Machine-learning estimates, not calculations

Calculations on Li(110) on top of LaAlO3(10−14) (rhombohedral perovskite type) with estimated r²SCAN+rVV10 (remark: this method failed a lab check: a work of adhesion's change between two substrates) yield a work of separation W_sep of 1.34 J m⁻².
With estimated r²SCAN+rVV10, we obtain for the Ta6S(001)/TaSb2(001) interface a work of separation W_sep of 4.33 J m⁻².
With estimated r²SCAN+rVV10, we obtain for Y(0001) on top of LiCl(001) (rock salt type) (remark: this method failed a lab check: a work of adhesion's change between two substrates) a work of separation W_sep of 0.45 J m⁻².
With estimated r²SCAN+rVV10, we obtain for the ScPt(110)/CrI3(0001) interface (remark: this method failed a lab check: work of separation) a work of separation W_sep of 0.84 J m⁻².
With estimated r²SCAN+rVV10, we obtain for Fm-3m Au(100) on Im-3m Mo(110) a work of separation W_sep of 3.76 J m⁻².
With estimated r²SCAN+rVV10, we obtain for Be(0001) on top of Re-terminated ReB2(0001) (rhenium diboride type) (remark: this method has passed no lab check, and failed one on pairs that react) a work of separation W_sep of 4.99 J m⁻².
With estimated r²SCAN+rVV10, we obtain for Pnma CoB(210) on Pm-3m YB6(110) a work of separation W_sep of 3.31 J m⁻².
With estimated r²SCAN+rVV10, we obtain for the ThCl4(100)/Cu2CdSnTe4(101) interface a work of separation W_sep of 0.22 J m⁻².
Calculations on the Cr2AlC(10-10)/Ge2Sb2Te5(0001) interface with estimated r²SCAN+rVV10 (remark: this method failed a lab check: work of separation) yield a work of separation W_sep of 0.76 J m⁻².
Calculations on Pm-3m LaCd(100) on C2 BaTi2O5(001) with estimated r²SCAN+rVV10 (remark: this method failed a lab check: work of separation) yield a work of separation W_sep of 1.41 J m⁻².
Calculations on the Ru(0001)/Sn(100) interface with estimated r²SCAN+rVV10 yield a work of separation W_sep of 3.04 J m⁻².
Calculations on the ZrSi(111)/MgF2(100) interface with estimated r²SCAN+rVV10 (remark: this method failed a lab check: work of separation) yield a work of separation W_sep of 0.58 J m⁻².